Properties predicted by machine learning for real and hypothetical materials (not calculations):

1. MnGaS2 in R3m, rhombohedral, Ga–S exchange defect, charge: 0: ML-r2SCAN+rVV10 energy cost of swapping two nearby atoms 3.41 eV
2. CePaS4 in I4_1/amd, tetragonal, Pa–Ce exchange defect, charge: 0: ML-r2SCAN+rVV10 energy cost of swapping two nearby atoms 0.85 eV